None of the values below was calculated or measured; each is a machine-learned estimate of what the named method would yield. Some random noise has been added.

Next is one S atom in an interstitial position at the interface between W and Si (110) (remark: an idealized interface), where ML-r²SCAN puts the interface segregation energy at -1.85 eV.
Checked the ML-r²SCAN segregation energy per atom (most stable interface position minus a position inside the semiconductor) for H at an interstitial site located at the Ge (110)/Pt boundary (remark: an idealized interface) and got about -0.4 eV.
Q: What is the ML-r²SCAN interfacial segregation energy (energy at the preferred interface site, taking the semiconductor interior as zero) for Sn occupying one Ge site in the interfacial region of Zr2Si/Ge (001) (remark: an idealized interface)? A: -0.57 eV.
Question: For the La/Si (111) heterointerface hosting one Fe atom in an interstitial position (remark: an idealized interface), what is the dopant segregation energy in ML-r²SCAN? Answer: -2.0 eV.
